A fitted model's guesses for known or invented materials.

ML-r²SCAN run on TiFe₂/ZnTe(110) stack finished: specific interface energy γ_i = 1.9 J m⁻²
ML-r²SCAN run on ScNi/AlGaSb₂(110) stack finished: specific interface energy γ_i = -0.1 J m⁻²
ML-r²SCAN run on PtSi/GaN(0001) stack finished: specific interface energy γ_i = 1.0 J m⁻²
ML-r²SCAN run on Re₃B/InAlP₂(001) stack finished: specific interface energy γ_i = 1.5 J m⁻²